All values below are estimates from a machine-learned model of what the named method would give, not calculations or measurements. Some random noise has been added.

The surrogate r2SCAN functional places the best-site segregation energy for one Ga atom in place of a host Si atom at the interface that Si(001) forms with PdGa5 (remark: an idealized interface) at -1.0 eV.
The surrogate r2SCAN prediction for the bulk-to-interface segregation energy of an extra Fe atom between lattice sites sitting between the LaZn film and the Si(001) surface (remark: an idealized interface) is -2.04 eV.
Next is one N atom in an interstitial position at the interface between TaPt2 (relaxed from COD 1523693) and Si(001) (remark: an idealized interface), where surrogate r2SCAN puts the interfacial segregation energy (energy at the preferred interface site, taking the semiconductor interior as zero) at -2.05 eV.
Surrogate r2SCAN puts the interfacial segregation energy for a single H interstitial located at the Si(001)/amorphous SiO2 boundary (remark: an idealized interface; a learned potential made the glass) at about -0.6 eV.
When the P_Si substitutional defect at the interface between amorphous HfO2 and Si3Ge(001) (remark: an idealized interface; a learned potential made the glass) is treated with surrogate r2SCAN, the bulk-to-interface segregation energy is -0.8 eV.
Checked the surrogate r2SCAN segregation energy (negative when the best interface site is more stable than a site inside the semiconductor) for an extra Ti atom between lattice sites at the interface of TiPt3 on Si(111) (remark: an idealized interface) and got -2.4 eV.
For the ScSi/SiGe(001) interface with the Zr_i defect (remark: an idealized interface), the interface segregation energy at the surrogate r2SCAN level of theory is -2.0 eV.
Result for S at an interstitial site at the plane of contact between Hf3Si2 and Si(111) (remark: an idealized interface), surrogate r2SCAN level, dopant segregation energy (best interface site relative to the semiconductor interior, negative if the interface is preferred): -1.9 eV.
The surrogate r2SCAN interface segregation energy (referenced to the dopant inside the semiconductor, negative if the best interface site attracts it) for an interface between GdSi (FeB type) and SiGe(001) containing substitutional Bi on the Si site (remark: an idealized interface) is -2.9 eV.
Estimated segregation energy per dopant atom for interstitial vanadium located at the Si(001)/HfGe2 boundary (remark: an idealized interface) (surrogate r2SCAN): -1.6 eV.
With surrogate r2SCAN, the best-site segregation energy (interface minus semiconductor interior) for the O interstitial placed at the Yb3Ge5-on-Si(111) interface (remark: an idealized interface) is -1.84 eV.
Property: segregation energy (negative when the best interface site is more stable than a site inside the semiconductor); system: Sb on the Ge sublattice at the interface of Ti5Si3 on Ge(001) (remark: an idealized interface); surrogate r2SCAN value: about -1.6 eV.
With exchange and correlation described by surrogate r2SCAN, the segregation energy (final minus initial energy as the dopant leaves the semiconductor interior for the best interface site) for C on a host lattice site at the buried interface of Hf2Ga3-covered Si(110) (remark: an idealized interface) is -1.4 eV.
The bulk-to-interface transfer energy (dopant energy at the best interface site minus that in the semiconductor) for Pt at an interstitial site located at the Si(111)/ZrPt3 (relaxed from COD 1522858) boundary (remark: an idealized interface), according to surrogate r2SCAN, is -2.64 eV.
For Al occupying one Si site at the amorphous Hf0.9Si0.1O1.45N0.36/SiGe(001) interface (remark: an idealized interface; a learned potential made the glass), surrogate r2SCAN gives the interfacial segregation energy as -0.5 eV.
With the surrogate r2SCAN functional, the interfacial segregation energy (energy at the preferred interface site, taking the semiconductor interior as zero) for HfN on Si(110) with a single S atom replacing Si at the interface (remark: an idealized interface) works out to -3.1 eV.
